Predictions of a model fitted to DFT for materials that may not exist (not calculations).

C17H15BrO3S in P-1; ML-r²SCAN+rVV10; hole effective mass 9.8 m₀